Surrogate-model predictions

LiTaO3 [R3c], Zr hopping between interstitial positions, rhombohedral, +4 charge state
functional: surrogate DFT (r2SCAN)
migration barrier: 3.6 eV

InP, Al hopping between interstitial positions, +1 charge state
functional: surrogate DFT (r2SCAN)
migration barrier: 1.27 eV

Si2N2O [Cmc21], Au migration by the interstitial mechanism, orthorhombic, charge 0
functional: ML-estimated DFT (r2SCAN)
migration barrier: 0.53 eV

GaAs, Zr hopping between interstitial positions, +4 charge state
functional: ML-predicted hybrid DFT (HSE06)
migration barrier: 2.25 eV

TiO2 [P4_2/mnm], Ta hopping between interstitial positions, rutile, +2 charge state
functional: surrogate DFT (r2SCAN)
migration barrier: 1.93 eV

ZrO2 [P2_1/c], W hopping between interstitial positions, monoclinic, +1 charge state
functional: ML-estimated DFT (r2SCAN)
migration barrier: 2.86 eV

Cu2O [Pn-3m], Al hopping between interstitial positions, cuprite, +3 charge state
functional: ML-estimated hybrid DFT (HSE06)
migration barrier: 0.69 eV

HfO2 [P2_1/c], As hopping between interstitial positions, monoclinic, +5 charge state
functional: ML-predicted DFT (r2SCAN)
migration barrier: 2.83 eV

Sc2O3 [Ia-3], Cu hopping between interstitial positions, bixbyite, +1 charge state
functional: ML-DFT (r2SCAN)
migration barrier: 1.07 eV

ordered Hf0.5Zr0.5O2 [Pc], Mn hopping between interstitial positions, ordered ferroelectric, neutral
functional: ML-estimated DFT (r2SCAN)
migration barrier: 1.84 eV

GaN [P63mc], Cr migration by the interstitial mechanism, wurtzite, charge +4
functional: ML-predicted DFT (r2SCAN)
migration barrier: 1.72 eV

GeO2 [P42/mnm], W migration by the interstitial mechanism, rutile, charge 0
functional: surrogate hybrid DFT (HSE06)
migration barrier: 1.71 eV

CoSi2 [Fm-3m], Be migration by the vacancy mechanism, fluorite-type, on Co's site, paired with a vacancy of Co
functional: ML-predicted DFT (r2SCAN)
migration barrier: 2.62 eV

GaSb, Br hopping between interstitial positions, +1 charge state
functional: ML-predicted hybrid DFT (HSE06)
migration barrier: 1.14 eV

AlAs, P–vacancy pair moving on the As sublattice, -1 charge state
functional: ML-estimated DFT (r2SCAN)
migration barrier: 2.52 eV

YF3 [Pnma], Sb hopping between interstitial positions, orthorhombic, -1 charge state
functional: surrogate hybrid DFT (HSE06)
migration barrier: 0.67 eV

ZrSiO4 [I4_1/amd], Zn hopping between interstitial positions, zircon-type, +2 charge state
functional: ML-estimated DFT (r2SCAN)
migration barrier: 0.1 eV

La2O3 [P-3m1], Cd–vacancy pair moving on the La sublattice, hexagonal, -4 charge state
functional: ML-estimated DFT (r2SCAN)
migration barrier: 1.46 eV

Si, vanadium hopping between interstitial positions, -1 charge state
functional: ML-estimated DFT (r2SCAN)
migration barrier: 1.35 eV

HfSiO4 [I4_1/amd], Mn hopping between interstitial positions, zircon-type, +3 charge state
functional: ML-estimated DFT (r2SCAN)
migration barrier: 0.65 eV

CdTe [F-43m], Ge migration by the vacancy mechanism, zinc-blende, on Cd's site, paired with a vacancy of Cd, charge 0
functional: ML-predicted DFT (r2SCAN)
migration barrier: 1.6 eV

SnO2 [P42/mnm], Ge migration by the interstitial mechanism, rutile, charge +2
functional: ML-predicted DFT (r2SCAN)
migration barrier: 0.97 eV

NiSi [Pnma], Fe–vacancy pair moving on the Ni sublattice, orthorhombic
functional: estimated DFT (r2SCAN)
migration barrier: 2.6 eV

Al2O3 [C2/m], Ru hopping between interstitial positions, θ-phase, +3 charge state
functional: ML-predicted DFT (r2SCAN)
migration barrier: 1.28 eV